| crystal | space group | case | functional | remark | acceptor ionization energy (0/-) [eV] |
|---|---|---|---|---|---|
| triclinic Mg2BaSi3O9 | No. 2 | N at the O position | ML-DD-RSH-CAM | further charges may be stable | 4.10 |
| orthorhombic InTaO4 (indium orthotantalate) | No. 60 | Cl at the O position | ML-HSE06 hybrid DFT | further charges may be stable | 4.55 |
| monoclinic CaS2C2P2 | No. 14 | P self-interstitial | ML-r²SCAN with HSE06 band edges | further charges may be stable | 1.67 |
| monoclinic TiO2 (titanium(IV) oxide) | No. 12 | Bi at the Ti position | ML-HSE06 hybrid DFT | further charges may be stable | 2.50 |
| rhombohedral ZnMgTeS | No. 160 | vacant Te site | ML-HSE06 hybrid DFT | further charges may be stable | 1.90 |
| Na3Sb | P63/mmc | interstitial Sb | ML-r²SCAN with HSE06 band edges | further charges may be stable | 0.74 |
| tetragonal InHg2NaTe4 | No. 82 | vacant Hg site | ML-r²SCAN+rVV10 with HSE06 band edges | further charges may be stable | 0.22 |
| rhombohedral MgS (magnesium monosulfide) | No. 160 | N at the S position | ML-HSE06 hybrid DFT | further charges may be stable | 1.31 |
| orthorhombic RhPS | No. 29 | Co at the Rh position | ML-r²SCAN+rVV10 with HSE06 band edges | further charges may be stable | 1.04 |
| monoclinic MgGeO3 (magnesium metagermanate) | No. 15 | N at the O position | ML-HSE06 hybrid DFT | further charges may be stable | 2.14 |
| trigonal Cd2CaAs2 | No. 164 | C at the As position | ML-HSE06 hybrid DFT | further charges may be stable | 0.00 |
| monoclinic Lu2O4 | No. 12 | Al at the O position | ML-r²SCAN with HSE06 band edges | further charges may be stable | 3.48 |
| AgInTeSe | I212121 | Se vacancy | ML-DD-RSH-CAM | further charges may be stable | 1.11 |
| trigonal NiO2 (nickel(IV) oxide) | No. 164 | Be at the O position | ML-HSE06 hybrid DFT | further charges may be stable | 1.63 |
| tetragonal AgP2 (silver diphosphide) | No. 96 | Pt at the P position | ML-r²SCAN with HSE06 band edges | further charges may be stable | 0.86 |
| AgInSe2 | I-42d | Mn on In's site | ML-HSE06 hybrid DFT | further charges may be stable | 0.12 |
| rhombohedral Mg3TeO6 (magnesium orthotellurate) | No. 148 | N at the O position | ML-r²SCAN with HSE06 band edges | further charges may be stable | 2.76 |
| monoclinic Ba3PO2N2H | No. 15 | La at the Ba position | ML-HSE06 hybrid DFT | further charges may be stable | 3.60 |
| monoclinic NiCu2GeS4 | No. 5 | Cu-on-Ge antisite | ML-DD-RSH-CAM | further charges may be stable | 0.50 |
| monoclinic Sc2O3 (scandium sesquioxide) | No. 12 | O self-interstitial | ML-DD-RSH-CAM | further charges may be stable | 3.34 |
| Cu6Hg3As4S12 | R3 | Li on Hg's site | ML-HSE06 hybrid DFT | further charges may be stable | 0.05 |
| cubic ordered Ga0.75Al0.25As | No. 215 | As self-interstitial | ML-HSE06 hybrid DFT | further charges may be stable | 1.10 |
| tetragonal Ba4GeAs4 | No. 137 | Sn at the As position | ML-r²SCAN with HSE06 band edges | further charges may be stable | 0.65 |
| Cu2B2SeS3 | C2 | Cu vacancy | ML-HSE06 hybrid DFT | further charges may be stable | 0.06 |